# Predictions of a model fitted to DFT for possibly hypothetical materials

With ML-r2SCAN meta-GGA, we obtain for SrAl₂Au₂ (I4/mmm) a plasma frequency of 5.8 eV.
With ML-r²SCAN+rVV10, we obtain for Y6Sn2BiTe3 (C2/m) a plasma frequency of 3.0 eV.
Calculations on Co₅Ni₆Pd (Cmmm) with ML-r2SCAN meta-GGA yield a plasma frequency of 6.2 eV.
Calculations on Nb₂MnSi₃ (P6₃/mmc) with ML-r2SCAN meta-GGA yield a plasma frequency of 2.5 eV.
Calculations on SrRhGa₂ (Cmcm) with ML-r2SCAN meta-GGA yield a plasma frequency of 4.5 eV.
Calculations on Mg2RhAuGa (P21/m) with ML-r2SCAN meta-GGA yield a plasma frequency of 4.8 eV.
With ML-r2SCAN meta-GGA, we obtain for Mn₃Ir₈CuGa₄ (Pm3̄m) a plasma frequency of 3.9 eV.
Calculations on LaAg₂As₂ (I4/mmm) with ML-r2SCAN meta-GGA yield a plasma frequency of 4.0 eV.
Calculations on Pt₂CuB (Pnma) with ML-r2SCAN meta-GGA yield a plasma frequency of 4.2 eV.
With ML-r2SCAN meta-GGA, we obtain for CaZr₂ScCo (P4/mmm) a plasma frequency of 2.9 eV.
Calculations on CaLaCuZn (F4̄3m) with ML-r2SCAN meta-GGA yield a plasma frequency of 4.2 eV.
With ML-r2SCAN meta-GGA, we obtain for Ge₅HfIn₃ (P6₃/mcm) a plasma frequency of 4.3 eV.
With ML-r2SCAN meta-GGA, we obtain for Sc₃IrAu₅ (P6̄2m) a plasma frequency of 3.6 eV.
With ML-r2SCAN meta-GGA, we obtain for Zr₃Zn₃As₂Ru (P6̄2m) a plasma frequency of 2.5 eV.
With ML-r2SCAN meta-GGA, we obtain for Er₁₀Sc₅InHg₂Pt₁₈ (R3m) a plasma frequency of 3.1 eV.
Calculations on SrAu₃Ge (P4/nmm) with ML-r2SCAN meta-GGA yield a plasma frequency of 4.8 eV.
Calculations on MgPd₁₄Ga (P4/mmm) with ML-r2SCAN meta-GGA yield a plasma frequency of 4.5 eV.
With ML-r2SCAN meta-GGA, we obtain for YbRh6As4 (P-6m2) a plasma frequency of 2.4 eV.
Calculations on PdBi₂ (C2/c) with ML-r2SCAN meta-GGA yield a plasma frequency of 4.3 eV.
With ML-r2SCAN meta-GGA, we obtain for SrCoIrGe2 (I-4m2) a plasma frequency of 3.3 eV.
Calculations on La2GaAuN (I4/mmm) with ML-r2SCAN meta-GGA yield a plasma frequency of 3.6 eV.
Calculations on Ca₅Al₃In₆Ge₆Pd₂₁ (R3m) with ML-r2SCAN meta-GGA yield a plasma frequency of 3.5 eV.
Calculations on NaCu9 (P4/nmm) with ML-r²SCAN+rVV10 yield a plasma frequency of 6.6 eV.
Calculations on Sr₂NiSn₆ (Amm2) with ML-r2SCAN meta-GGA yield a plasma frequency of 4.3 eV.